an ML model of a dielectric-dependent hybrid + spin-orbit coupling gives the KxAg1−xNbO3 (x = 0.5)/SrSnO3 interface, coherently strained to (001)-oriented SrZr0.75Sn0.25O3 (remark: this method failed a lab check) a VBM of K0.5Ag0.5NbO3 relative to SrSnO3 of 0.96 eV.
ML-r²SCAN with HSE06 band edges predicts that a Sr-on-Cs substitution (Sr(Cs)) in orthorhombic NH4CsF2 (space group #62) (remark: further charges may be stable) has a charge-state transition level (+1/0) referenced to the VBM of 7.53 eV.
ML-DFT (r2SCAN) predicts that an Au5Sn contact to β-Ga2O3(100) has a γ_int of 0.97 J/m².
ML-r²SCAN+rVV10 with HSE06 band edges gives the P vacancy (V(P)) in orthorhombic Cs4Ag2AsP (space group #38) (remark: further charges may be stable) a charge-state transition level (+1/0) referenced to the VBM of 1.45 eV.
ML-hybrid DFT (HSE06) predicts that orthorhombic CaMgPO3N (space group #62) has an estimated bandgap energy of 5.47 eV.
ML-DFT (r2SCAN) predicts that Co0.87Al0.08W0.05 metallic glass (remark: a learned potential made the glass; the modulus is about 15% above a fully relaxed glass's) has a Young's modulus of 163 GPa.
ML-r²SCAN+rVV10 predicts that amorphous Zn45Ag44In11 oxide (remark: a learned potential made the glass) has a Young's modulus of 74 GPa.
ML-DFT (r2SCAN) gives monoclinic Sc2Ag3Ge3BiAu (space group #6) a plasma frequency ω_p of 3.41 eV.
ML-DFT (r2SCAN) predicts that triclinic Yb2Ti2O7 (space group #2) has an electron effective mass of 46 m_0.
ML-HSE06 + spin-orbit coupling gives the InxGa1−xSb (x = 0.25)/In0.6875Ga0.3125As0.6875P0.3125 interface, coherently strained to (110)-oriented InAs (remark: this method failed a lab check) a VBM of In0.25Ga0.75Sb relative to In0.6875Ga0.3125As0.6875P0.3125 of 0.72 eV.
ML-RPBE gives the (22-41) surface of TaAl2VFeB7Ru20 (space group P-6m2) an OH adsorption energy (RPBE) of -0.79 eV.
ML-r²SCAN+rVV10 predicts that monolayer BiOI on HfTe2 has an unrelaxed work of separation W_sep of 0.21 J/m².
ML-r²SCAN with HSE06 band edges predicts that an YNi contact to GaN(10-10) (remark: this method failed a lab check) has a Φ_Bn of 0.93 eV.
ML-DFT (r2SCAN) gives tetragonal La2Y4O9 (space group #107) an electron effective mass of 0.67 m_0.
ML-DFT (r2SCAN) gives the (100) surface of DyTiO2N (space group Pna21) a surface energy γ of 1.46 J/m².
ML-DFT (r2SCAN) gives cubic La3In2Ga3O12 (space group #230) an average lattice thermal conductivity κ_L at 300 K without isotope scattering (Boltzmann transport equation, r2SCAN) of 7.6 W/(m·K).